Compound, Method, Remark, Result
"glassy Si-Y-O-N (cation ratio Si:Y = 81:19, N/(N+O) = 0.29)", ML-HSE06, a learned potential made the glass, estimated band gap Eg including band-tail states 4.64 eV
amorphous Ge35Te44S21, ML-HSE06, a learned potential made the glass, estimated energy gap excluding band tails 1.49 eV
"glassy Ge–Sb–Te–S (5 at.% Ge, 8 at.% Sb, 31 at.% Te and 56 at.% S)", ML-HSE06, a learned potential made the glass, estimated energy gap excluding band tails 1.67 eV
amorphous Si65Al31Ti4 oxynitride with 26% N, ML-r²SCAN, a learned potential made the glass, estimated band gap Eg including band-tail states 2.53 eV
"glassy Al-Si-O-N (cation ratio Al:Si = 64:36, N/(N+O) = 0.34)", ML-r²SCAN, a learned potential made the glass, estimated band gap Eg including band-tail states 3.33 eV
"glassy Si–Te–Se (20 at.% Si, 67 at.% Te and 13 at.% Se)", ML-HSE06, a learned potential made the glass, estimated energy gap excluding band tails 1.59 eV
amorphous Si37Mg32Al31 oxide, ML-HSE06, a learned potential made the glass, estimated band gap Eg including band-tail states 5.33 eV
glassy Ta0.43Si0.41Al0.16Ox, ML-HSE06, a learned potential made the glass, estimated band gap Eg including band-tail states 4.89 eV
"glassy aluminum yttrium lanthanum oxide (Y/(Al+Y+La) = 0.46, La/(Al+Y+La) = 0.04)", ML-HSE06, a learned potential made the glass, estimated band gap Eg including band-tail states 5.18 eV
amorphous Si63Al37 oxide, ML-HSE06, a learned potential made the glass, estimated band gap Eg including band-tail states 5.86 eV
amorphous Ge69Al31 oxynitride with 10% N, ML-HSE06, a learned potential made the glass, estimated band gap Eg including band-tail states 4.08 eV
glassy Si0.59Sc0.35Al0.06Ox, ML-r²SCAN, a learned potential made the glass, estimated band gap Eg including band-tail states 4.30 eV
"glassy Si-Ti-O-N (cation ratio Si:Ti = 69:31, N/(N+O) = 0.06)", ML-r²SCAN, a learned potential made the glass, estimated band gap Eg including band-tail states 2.74 eV
amorphous Al56Mg25Si19 oxide, ML-HSE06, a learned potential made the glass, estimated band gap Eg including band-tail states 5.16 eV
glassy SiAlMgOx (Si:Al:Mg = 81:14:5), ML-r²SCAN, a learned potential made the glass, estimated band gap Eg including band-tail states 4.91 eV
"glassy Ga–Si–Se–S (19 at.% Ga, 25 at.% Si, 48 at.% Se and 8 at.% S)", ML-HSE06, a learned potential made the glass, estimated energy gap excluding band tails 2.59 eV
amorphous S58Ta26Sr16 oxynitride with 34% N, ML-HSE06, a learned potential made the glass, estimated band gap Eg including band-tail states 3.36 eV
"glassy Al–Ge–As–Te–S (5 at.% Al, 12 at.% Ge, 56 at.% As, 6 at.% Te and 21 at.% S)", ML-r2SCAN+D3, a learned potential made the glass, estimated energy gap excluding band tails 1.43 eV
"glassy Ge–Si–Sb–Se–S (11 at.% Ge, 9 at.% Si, 14 at.% Sb, 48 at.% Se and 18 at.% S)", ML-r2SCAN+D3, a learned potential made the glass, estimated energy gap excluding band tails 1.97 eV
"glassy Si-La-Ti-O-N (cation ratio Si:La:Ti = 45:28:27, N/(N+O) = 0.21)", ML-HSE06, a learned potential made the glass, estimated band gap Eg including band-tail states 3.61 eV
amorphous Ge21Ta8Se58S13, ML-r2SCAN+D3, a learned potential made the glass, estimated energy gap excluding band tails 1.75 eV
"glassy Sb–Te–Se (19 at.% Sb, 10 at.% Te and 71 at.% Se)", ML-r2SCAN+D3, a learned potential made the glass, estimated energy gap excluding band tails 1.03 eV
"glassy Ga–Ge–Te–Se (5 at.% Ga, 23 at.% Ge, 62 at.% Te and 10 at.% Se)", ML-r2SCAN+D3, a learned potential made the glass, estimated energy gap excluding band tails 0.98 eV
amorphous Ga28Si12Se36Te24, ML-HSE06, a learned potential made the glass, estimated energy gap excluding band tails 2.14 eV
"glassy Al-La-Sr-O-N (cation ratio Al:La:Sr = 47:40:13, N/(N+O) = 0.35)", ML-HSE06, a learned potential made the glass, estimated band gap Eg including band-tail states 3.39 eV
"glassy antimony-tellurium-sulfur (30 at.% Sb, 10 at.% Te and 60 at.% S)", ML-r2SCAN+D3, a learned potential made the glass, estimated energy gap excluding band tails 1.27 eV
glassy Sb–Te (47 at.% Sb and 53 at.% Te), ML-r2SCAN+D3, a learned potential made the glass, estimated energy gap excluding band tails 0.92 eV
"glassy Si–As–Te–Se (14 at.% Si, 4 at.% As, 54 at.% Te and 28 at.% Se)", ML-HSE06, a learned potential made the glass, estimated energy gap excluding band tails 1.63 eV
amorphous Sc58Si19La14Ta9 oxide, ML-r²SCAN, a learned potential made the glass, estimated band gap Eg including band-tail states 4.14 eV
"glassy Ge-Al-O-N (cation ratio Ge:Al = 78:22, N/(N+O) = 0.18)", ML-HSE06, a learned potential made the glass, estimated band gap Eg including band-tail states 3.84 eV
"glassy As–Sb–S (9 at.% As, 22 at.% Sb and 69 at.% S)", ML-HSE06, a learned potential made the glass, estimated energy gap excluding band tails 2.13 eV
"glassy Sc-Si-O-N (cation ratio Sc:Si = 67:33, N/(N+O) = 0.09)", ML-r²SCAN, a learned potential made the glass, estimated band gap Eg including band-tail states 3.61 eV